A fitted model's guesses for real and hypothetical materials

tetragonal Bi2ThO4Te (P4/mmm)
functional: ML-r2SCAN+rVV10
E_form: -2.19 eV/atom

orthorhombic NaSr3SiS3 (Pban)
functional: ML-r2SCAN+rVV10
E_form: -1.82 eV/atom

SrCuAl2Te4 (Pc)
functional: ML-r2SCAN+rVV10
E_form: -0.74 eV/atom

SmAsO4 (I41/a)
functional: ML-r2SCAN meta-GGA
E_form: -2.60 eV/atom

orthorhombic Mg18Al13VRh3 intermetallic (Imm2)
functional: ML-r2SCAN meta-GGA
E_form: -0.20 eV/atom

rhombohedral CsCeCrWO6 (R3m)
functional: ML-r2SCAN+U
E_form: -2.64 eV/atom

SrCdI4 (C2221)
functional: ML-r2SCAN+rVV10
E_form: -1.30 eV/atom

W18H13Br3O3 (Cmm2)
functional: ML-r2SCAN+rVV10
E_form: -0.22 eV/atom

Ca5Ga5Ni2As3 (I4/m)
functional: ML-r2SCAN meta-GGA
E_form: -0.79 eV/atom

rhombohedral Sr3Yb3Zr4Cu3S11 (R-3m)
functional: ML-r2SCAN meta-GGA
E_form: -1.82 eV/atom

triclinic Al6H10Ag2I2N2S2 (P-1)
functional: ML-r2SCAN+rVV10
E_form: -0.53 eV/atom

SrNb2Cu6BiO11 (P-1)
functional: ML-LAK
E_form: -1.66 eV/atom

La7YAl8F48 (R-3)
functional: ML-r2SCAN meta-GGA
E_form: -3.92 eV/atom

tetragonal lanthanum manganese rhodium germanide La2MnRh4Ge3 (P-4m2)
functional: ML-r2SCAN meta-GGA
E_form: -0.88 eV/atom

trigonal Sr4BiSbP (P3)
functional: ML-r2SCAN+rVV10
E_form: -1.20 eV/atom

CeZrBe2Ge2 (P63/mcm)
functional: ML-r2SCAN meta-GGA
E_form: -0.66 eV/atom